Throughout this document, values are a machine-learned model's estimates of what the named functional would produce, not calculations or measurements. Some random noise has been added.

Within surrogate r2SCAN+rVV10, the relaxed work of separation (impurity left on the energetically preferred surface) for a film of Cr(110) on Pb-ended PbTiO3(100) (tetragonal perovskite structure) with N impurities at 1.3e15 cm⁻² at the interface (remark: this method failed a lab check: a work of adhesion's change between two substrates) comes to 0.3 J/m².
Method: surrogate HSE06; property: binding energy (energy released when two neutral defects form a neutral pair); structure: an extra Al atom between lattice sites and one Ag atom in an interstitial position in adjacent positions in the GeO2 (P42/mnm) lattice; value: 0.25 eV.
System: Rh(111)/baddeleyite-type ZrO2(-111) with Al at an areal density of 5.3 nm^-2 between film and substrate (remark: this method failed a lab check: a work of adhesion's change between two substrates); functional: surrogate r2SCAN+rVV10; interfacial work of separation: about 1.6 J/m².
The surrogate HSE06 prediction for the defect-pair binding energy of the Al-on-Si substitution and the Ga_Si substitutional defect side by side in silicon (remark: all defects neutral) is 0.0 eV.
The value we adopt for the surrogate r2SCAN+rVV10 film-substrate work of separation (including relaxation, with the impurity remaining on the surface where it is more stable) of NiAl(110) bonded to LiAlO2(100) (γ-LiAlO2 structure) with 10.1 atoms/nm² of Si in between (remark: this method failed a lab check: a work of adhesion's change between two substrates) is about 0.6 J/m².
For a single Cr interstitial at the interface that Si(001) forms with Ba (remark: an idealized interface), the segregation energy expected from surrogate r2SCAN is -1.2 eV.
With the surrogate r2SCAN functional, the dopant segregation energy (best interface site relative to the semiconductor interior, negative if the interface is preferred) for a single Mg atom replacing Si at the plane of contact between Hf and SiGe(001) (remark: an idealized interface) works out to -2.6 eV.
Result for a defect pair in monoclinic HfO2 with the Hf_i defect next to Te on the O sublattice (remark: all defects neutral), surrogate HSE06 level, defect-defect binding energy: 0.57 eV.
The surrogate r2SCAN segregation energy per dopant atom for the C_i defect at the SiGe(001) face beneath a layer of Zr2Si (remark: an idealized interface) is about -3.46 eV.
For the attachment energy (one extra neutral interstitial joining a neutral cluster, positive if bound) of a dopant-vacancy complex of composition GeV in Si with an extra S atom between lattice sites attached, surrogate HSE06 yields 5.13 eV.
For substitutional Pd on the W site directly beside Au at an interstitial site in WSe2 (P63/mmc) (remark: all defects neutral), surrogate HSE06 gives the defect-defect binding energy as 1.15 eV.
Surrogate HSE06 predicts the defect-defect binding energy for a substitutional Te atom with a single W interstitial as its nearest neighbour in Ge (remark: all defects neutral) to be 0.79 eV.
[surrogate HSE06] The binding energy (cost of moving the two defects far apart, all species neutral) for one F atom in an interstitial position paired with substitutional Sn on the Mo site at nearest-neighbour distance in bulk 2H-MoS2 is 0.2 eV.
Property: dopant segregation energy (best interface site relative to the semiconductor interior, negative if the interface is preferred); system: the Ti5Ge3/Ge(001) interface with one C atom in place of a host Ge atom (remark: an idealized interface); surrogate r2SCAN value: -2.8 eV.
The surrogate HSE06 data give the binding energy (energy released when two neutral defects form a neutral pair) for an extra W atom on the monolayer next to Pd at a site normally held by Mo in monolayer MoSe2 as 2.7 eV.
The surrogate HSE06 functional places the pair binding energy for the Ga_Ge substitutional defect directly beside one Ta atom in an interstitial position in SiGe (remark: all defects neutral) at 1.5 eV.
Here the relaxed work of separation (impurity left on the energetically preferred surface) for a layer of Ni(001) on a substrate of Mg-ended KMgF3(001) (cubic perovskite structure) with 5.1e14 Al atoms per square centimetre sandwiched between them (remark: not checked against measurements) is given by surrogate r2SCAN as about 0.5 J/m².
